Estimates for ideal, clean interfaces

crystal & theory & remark & interfacial work of separation [J/m2] \\
\hline
hafnium dihydride (112) (I4/mmm) with a LaCd (110) (Pm-3m) overlayer & estimated r2SCAN+rVV10 & - & 1.96 \\
tin dioxide (110) (P42/mnm) with an aluminum arsenide (110) (F-43m) overlayer & estimated r2SCAN+rVV10 & - & 1.62 \\
Pm-3m TiRu(100) on Pm-3m SrTiO3(110) & estimated r2SCAN+rVV10 & this method failed a lab check: work of separation & 2.55 \\
praseodymium dihydride (110) (Fm-3m) with a Nb3Pt (100) (Pm-3n) overlayer & estimated r2SCAN+rVV10 & - & 2.42 \\
BaAu2O4 (101) (I41/a) with a tantalum nitride (100) (Fm-3m) overlayer & estimated r2SCAN+rVV10 & this method failed a lab check: work of separation & 1.81 \\
Pnma NiSi(001) on R-3m BaNiF6(11-20) & estimated r2SCAN+rVV10 & this method failed a lab check: work of separation & 2.44 \\
germanium dioxide (100) (P42/mnm) with a Te2SO7 (110) (Pmn21) overlayer & estimated r2SCAN+rVV10 & - & 0.49 \\
magnesium oxide (100) (Fm-3m) with a CaGa4O7 (20-1) (C2/c) overlayer & estimated r2SCAN+rVV10 & - & 0.96 \\
I-43d Cu15Si4(100) on Fm-3m InTe(100) & estimated r2SCAN+rVV10 & - & 1.32 \\
PbBi2S4 (001) (Pnma) with a PdGa (110) (P213) overlayer & estimated r2SCAN+rVV10 & this method failed a lab check: work of separation & 1.34 \\
cadmium sulfide (110) (F-43m) with a tungsten mononitride (10-10) (P-6m2) overlayer & estimated r2SCAN+rVV10 & this method failed a lab check: work of separation & 0.4 \\
I4/mcm Co2B(101) on Pnma SrHfO3(001) & estimated r2SCAN+rVV10 & this method failed a lab check: work of separation & 1.67 \\
calcium molybdate (112) (I41/a) with a MgMoN2 (0001) (P63/mmc) overlayer & estimated r2SCAN+rVV10 & - & 1.5 \\
Pnma TiB(001) on F-43m ZnTe(110) & estimated r2SCAN+rVV10 & this method failed a lab check: work of separation & 2.06 \\
arsenic trisulfide (010) (P21/c) with a nickel disilicide (111) (Fm-3m) overlayer & estimated r2SCAN+rVV10 & this method failed a lab check: work of separation & 0.53 \\
palladium disulfide (001) (Pbca) with a germanium (110) (Fd-3m) overlayer & estimated r2SCAN+rVV10 & - & 0.49 \\